ML-r2SCAN with HSE06's shift predicts that amorphous Al70Si18Ca12 oxynitride with 24% N (remark: a learned potential made the glass; this method failed a lab check) has an estimated optical gap E_opt from Tauc extrapolation of 5.04 eV.